Approximate values from a learned model for real and hypothetical materials (not first-principles results).

Crystal, Symmetry, Method, Remark, Result
CuWO4, P213, ML-r²SCAN, -, rigidity modulus 31 GPa
InHf2Sc2N3 (10-11), P63/mmc, ML-r²SCAN, -, surface energy per unit area 1.8 J m⁻²
"junction between In0.25Al0.125Ga0.625As and In0.125Al0.875As0.6875P0.3125, strained to GaAs (110)", -, ML-HSE06 with spin–orbit coupling, this method failed a lab check, valence band offset E_v(In0.25Al0.125Ga0.625As) − E_v(In0.125Al0.875As0.6875P0.3125) 0.7 eV
YSi(010) deposited on Ba2ZrS4(001), -, ML-r2SCAN+rVV10 with HSE06 band edges, this method failed a lab check, n-SBH -0.8 eV